These calculated values have been blurred a little, so none is exact

low quartz (SiO2), Sn-P pair (SnSi–PSi) by approximate HSE -> pairing energy for neutral defects (positive if bound) 1.98 eV